Neural-network predictions for known or invented materials (not calculations)

- TeZnGa2 in Fm-3m: ML-r2SCAN, quasi-harmonic to first order α_V/3 at 300 K (r2SCAN) 27 ×10⁻⁶ K⁻¹
- monoclinic BaMg3Tc2H16 (barium magnesium technetium hydride) in No. 15: ML-r²SCAN m_h* 7 m_0
- Na(110)–diamond-type C(110) interface: ML-r2SCAN+rVV10 with HSE06 band edges Schottky barrier height for electrons 3.8 eV
- cubic Ge3 P4(100) surface in No. 215: ML-r²SCAN IP 5.3 eV